Rough figures, taken from calculations and perturbed at random.

For the As-doped a-Ti0.50Si0.50/Si contact (wide sample 1, dopant on Si site 4 in plane 1, coordination: 3 Ti + 3 Si), the bulk-to-site segregation energy at the approximate r2SCAN (VASP, relaxed, force limit: 0.01) level of theory is -0.4 eV.
What does approximate HSE06 + spin-orbit coupling give for the bulk-to-site segregation energy of sample 4 of the a-Ti0.33(Si,Ge)0.67/Si0.5Ge0.5 contact stack with P in place of Ge in the film (site 4, coordination shell of 2 Ti, 3 Ge and 1 Si)? -0.71 eV.
For wide model 3 of the a-Ti0.50Si0.50/Si interface with Al_Si in plane 5 (site 3, 4 Si in the first shell), the bulk-to-site segregation energy at the approximate r2SCAN (Ansatz, on VASP's structure) level of theory is -0.7 eV.
The approximate r2SCAN (VASP, relaxed) functional places the bulk-to-site segregation energy for a-Co0.50Si0.50/Si interface model 2 with As_Si in plane 3 (site 3, 4 Si in the first shell) at about -0.89 eV.
The approximate r2SCAN (Ansatz, unrelaxed) value of the bulk-to-site segregation energy for a-Ti0.50Si0.50/Si interface model 1 with Se_Si in plane 3 (site 2, 4 Si in the first shell) is about -0.46 eV.
